* monoclinic Ag<sub>2</sub>CdGeSe<sub>2</sub>S<sub>2</sub> [C2, No. 5]: ML-GW (G0W0 from r2SCAN) estimated E<sub>g</sub> (direct) 1.29 eV
* rhombohedral manganese fluorotitanate [R-3, No. 148]: ML-r2SCAN+U estimated E<sub>g</sub> (direct) 2.84 eV
* monoclinic TlTa<sub>2</sub>IO<sub>8</sub> [C2/m, No. 12]: ML-DFT-HSE06 estimated E<sub>g</sub> (direct) 3.38 eV
* tetragonal MnBe<sub>16</sub>In<sub>8</sub>Pd<sub>3</sub>Se<sub>32</sub> [I-4m2, No. 119]: ML-DFT-HSE06 estimated E<sub>g</sub> (direct) 1.37 eV
* tetragonal Li<sub>3</sub>SbTe<sub>4</sub> [I-42m, No. 121]: ML-r2SCAN+rVV10 estimated E<sub>g</sub> (direct) 0.98 eV
* monoclinic K<sub>2</sub>SrCd<sub>2</sub>O<sub>4</sub> [C2/m, No. 12]: ML-DFT-r2SCAN estimated E<sub>g</sub> (direct) 1.79 eV
* orthorhombic TlVMo<sub>2</sub>O<sub>8</sub> [Pnma, No. 62]: ML-r2SCAN+U estimated E<sub>g</sub> (direct) 1.72 eV
* orthorhombic BaYIrO<sub>4</sub> [Pnma, No. 62]: ML-r2SCAN+U estimated E<sub>g</sub> (direct) 2.25 eV
* triclinic InAlV<sub>2</sub>O<sub>8</sub> [P-1, No. 2]: ML-r2SCAN+U estimated E<sub>g</sub> (direct) 3.11 eV
* monoclinic Li<sub>2</sub>Al<sub>2</sub>TeSe<sub>3</sub> [C2, No. 5]: ML-GW (G0W0 from r2SCAN) estimated E<sub>g</sub> (direct) 4.43 eV
* perovskite CrScO<sub>3</sub>: ML-DFT-r2SCAN estimated E<sub>g</sub> (direct) 2.48 eV
* Be2V(PO4)2 [P-3]: ML-r2SCAN+U estimated E<sub>g</sub> (direct) 3.59 eV
* Li2PbGeSe3S [Cm]: ML-DFT-r2SCAN estimated E<sub>g</sub> (direct) 1.92 eV
* orthorhombic perovskite gadolinium orthogallate: ML-DFT-r2SCAN estimated E<sub>g</sub> (direct) 4.66 eV
* monoclinic Cs<sub>3</sub>TaNb<sub>2</sub>B<sub>6</sub>O<sub>18</sub> [Pc, No. 7]: ML-DFT-r2SCAN estimated E<sub>g</sub> (direct) 3.90 eV
* tetragonal GdBiV<sub>2</sub>O<sub>8</sub> [I-4m2, No. 119]: ML-DFT-HSE06 estimated E<sub>g</sub> (direct) 4.33 eV
* orthorhombic Mn<sub>7</sub>SiO<sub>16</sub> [Immm, No. 71]: ML-r2SCAN+U estimated E<sub>g</sub> (direct) 1.08 eV
* Zn3P2S8 [P-3m1]: ML-DFT-HSE06 estimated E<sub>g</sub> (direct) 3.01 eV
* orthorhombic anhydrous magnesium sulfate [Pnma, No. 62]: ML-DFT-r2SCAN estimated E<sub>g</sub> (direct) 6.78 eV
* triclinic CaTmFe<sub>2</sub>Mo<sub>2</sub>O<sub>12</sub> [P-1, No. 2]: ML-DFT-HSE06 (remark: 4f levels left out) estimated E<sub>g</sub> (direct) 2.06 eV
* monoclinic Mg<sub>2</sub>TeS [Cm, No. 8]: ML-GW (G0W0 from r2SCAN) estimated E<sub>g</sub> (direct) 3.95 eV
* monoclinic SrMnTaN<sub>3</sub> [P2<sub>1</sub>/c, No. 14]: ML-DFT-r2SCAN estimated E<sub>g</sub> (direct) 1.53 eV
* monoclinic AsTeO<sub>4</sub>Br [P2<sub>1</sub>, No. 4]: ML-r2SCAN+rVV10 estimated E<sub>g</sub> (direct) 3.30 eV
* tetragonal Tl<sub>2</sub>MgSnSe<sub>4</sub> [I-42m, No. 121]: ML-r2SCAN+rVV10 estimated E<sub>g</sub> (direct) 0.88 eV
* monoclinic Li<sub>3</sub>SrZnPN<sub>4</sub> [P2<sub>1</sub>/m, No. 11]: ML-HSEsol estimated E<sub>g</sub> (direct) 3.69 eV
* C20H22CuSi4O8 [P-1]: ML-DFT-HSE06 estimated E<sub>g</sub> (direct) 3.59 eV
* monoclinic NaCrNb<sub>2</sub>O<sub>7</sub> [C2, No. 5]: ML-r2SCAN+U estimated E<sub>g</sub> (direct) 2.73 eV
* cubic CsRbCa<sub>2</sub>Co<sub>2</sub>H<sub>12</sub> [F-43m, No. 216]: ML-DFT-r2SCAN estimated E<sub>g</sub> (direct) 2.48 eV
* ZnGa2GeN4 [Pmc21]: ML-DFT-r2SCAN estimated E<sub>g</sub> (direct) 2.10 eV
* Be2GeS4 [I-42m]: ML-DFT-HSE06 estimated E<sub>g</sub> (direct) 3.64 eV
* rhombohedral Mg<sub>2</sub>Ru<sub>3</sub>O<sub>8</sub> [R-3m, No. 166]: ML-B3LYP estimated E<sub>g</sub> (direct) 1.58 eV
* La2CaGeO6 [Fm-3m]: ML-HSEsol estimated E<sub>g</sub> (direct) 5.85 eV